In place of calculations or measurements, all entries below give a machine-learned model's estimate of what the named method would yield. Some random noise has been added.

In surrogate HSE, the pair binding energy (positive = bound) for neutral defects associated with a cadmium dopant on a hafnium site complexed with a chromium dopant on a hafnium site (Cd_{Hf}–Cr_{Hf}) in hafnium oxide (HfO2) (Pca21) is 1.3 eV.
Question: For H incorporated on the O sublattice next to Se incorporated on the O sublattice (H_O–Se_O) in monoclinic zirconium dioxide (P2_1/c, no. 14), what is the binding energy (positive if they attract) (between neutral defects) in surrogate HSE? Answer: about 0.3 eV.
For reference, the surrogate HSE binding energy (positive if they attract) (between neutral defects) for the silicon–titanium complex (Si_W–Ti_W) in 2H-WS2 is about 0.5 eV.
We consider Mn on Hf's site next to Na on Si's site in HfSiO4 (I41/amd), for which the surrogate HSE binding energy of the complex for neutral pair from neutral constituents (positive = bound) is 2.35 eV.
